Compound; Theory; Potential step due to the interface dipole [eV]
cubic Ar(100)/cubic ZnS(111)B, coincidence cell 3; ML-r²SCAN+rVV10; -0.51
P-3m1 SnSe2(0001) on R-3m B(01-12); ML-r²SCAN+rVV10; 0.72
monoclinic ScNbO4(110)/tetragonal BaO2(001); ML-r²SCAN+rVV10; 0.92
orthorhombic Rb2S5(001)/triclinic In4Sn3O12(01-1); ML-r²SCAN+rVV10; -1.38
tetragonal Ti2N(210)/rhombohedral Ba3Nb2O8(0001), coincidence cell 2; ML-r²SCAN+rVV10; 4.05
cubic YZn(110)/rhombohedral AgInO2(11-20); ML-r²SCAN+rVV10; -0.36
tetragonal HgCdTe2(100) [zincblende (110)]/cubic In2O3(110); ML-r²SCAN+rVV10; 0.32
zinc-blende AlSb(110)/monoclinic ScTaO4(11-1); ML-r²SCAN+rVV10; 0.81